Surrogate-model predictions

ML-predicted r2SCAN+rVV10 predicts that an I4_1md NbAs (001)/I4/mcm TiSb2 (101) stack has a work of separation of 3.37 J/m².
ML-predicted r2SCAN+rVV10 predicts that a Pm-3m Ba3SnO (110)/P-4m2 AlGaAs2 (112) [zincblende (110)] stack (remark: this method failed a lab check: work of separation) has a work of separation of 0.96 J/m².